Neural-network predictions for materials that may not exist (not simulated directly):

At the ML-DFT (r2SCAN) level, Ru1 Ta2 Zn5 (No. 139) shows a resistivity times mean free path along worst axis of 23.8 ×10⁻¹⁶ Ω m².
At the ML-DFT (r2SCAN) level, C2 Ga2 Hf3 Ta1 (No. 156) shows a hydrostatic bulk modulus of 164 GPa.
At the ML-r2SCAN+rVV10 level, Cu1 P2 S4 Se7 Si12 (No. 12) shows a colour CIELAB (L*) of 58.4.
According to ML-DFT (r2SCAN), Ca5 O4 Se1 (No. 12) has a cohesive energy of 5.38 eV/atom.